Crystal; Symmetry; System; Method; Remark; Result
triclinic LiInHg2Te2Se2; P-1; -; ML-r²SCAN+rVV10; -; m_e* 0.101 mₑ
cubic PdRu3; Pm-3m; -; ML-r2SCAN; -; intraband plasma frequency 7.75 eV
trigonal LaCu3S3; P-31m; -; ML-r²SCAN+rVV10; -; bulk modulus K 84 GPa
orthorhombic K3Zn2Ni3F13; Cmcm; -; ML-HSE06; -; high-frequency dielectric constant ε_∞ 2.19
monoclinic NaCaLa2IrWO10; P21/c; -; ML-r2SCAN; -; effective hole mass 11.5 mₑ
Ta(110) on SrVO3(110) (cubic perovskite structure); -; -; ML-r²SCAN+rVV10; this method failed a lab check; work of separation 2.82 J/m²
tetragonal CaIrCuGe2; I-4m2; (118) surface; ML-r2SCAN; -; work function φ 3.82 eV
Hf4AlN4; I4/m; (110) surface; ML-r2SCAN; -; work function φ 2.93 eV
triclinic yttrium nickelate (YNiO3); P-1; -; ML-r2SCAN; -; bulk modulus K 171 GPa
monoclinic Cs2Rb2Sb2O5; Cm; -; ML-r2SCAN; -; optical dielectric constant calculated with r2SCAN 3.08
orthorhombic Sr3GeO (010) on top of monoclinic InGa3N4 (010) [wurtzite (11-20)]; -; -; ML-r²SCAN+rVV10; this method failed a lab check; work of separation 1.60 J/m²
MoTe2O7; P21/c; -; ML-r2SCAN; -; optical dielectric constant calculated with r2SCAN 4.42
orthorhombic HgBeS2; Pna21; -; ML-r²SCAN+rVV10; -; m_e* 0.252 mₑ
RhGe on ZnTe(001); -; -; ML-r2SCAN; -; interfacial energy σ 1.10 J/m²
Rh(001) on NiSi2(110) (fluorite structure); -; -; ML-r²SCAN+rVV10; this method failed a lab check; work of separation 4.95 J/m²
rhombohedral AuVO3; R-3; Zr_{V}; an ML model of the study of a defect (r²SCAN, against HSE06's band edges); further charges may be stable; E_f(defect) at E_F = (E_V + E_C)/2 for the most favorable chemical potentials 1.43 eV
a-W–Ge (65 at.% W and 35 at.% Ge); -; -; ML-r²SCAN+rVV10; a learned potential made the glass; Young's modulus E 161 GPa
monoclinic KZn4(BO3)3; C2/c; -; ML-r2SCAN; -; average LTC at 300 K excluding isotope scattering, from r2SCAN Boltzmann transport calculations 1.49 W/(m K)
triclinic V6(PO4)4(OH)3F; P1; -; ML-r²SCAN+U; -; m_e* 17.3 mₑ
Al0.25In0.75As/Zn0.5Mg0.5Se0.125Te0.875 heterojunction, (001) orientation, at the in-plane lattice constant of GaSb; -; -; ML-HSE06 + spin-orbit coupling; this method failed a lab check; CBO (Zn0.5Mg0.5Se0.125Te0.875 relative to In0.75Al0.25As) 1.25 eV
monoclinic CaTa2NbO7; C2; -; ML-r2SCAN; -; predicted bandgap 0.25 eV
Er3MnAl3Sn2; P-62m; -; ML-r2SCAN; -; shear modulus G 56 GPa
Cu (111) bonded to LaInO3 (100); -; -; ML-r²SCAN+rVV10; this method failed a lab check; work of separation 1.37 J/m²
amorphous Si53In37Ti10 oxide; -; -; ML-r2SCAN; a learned potential made the glass; static relative permittivity 8.8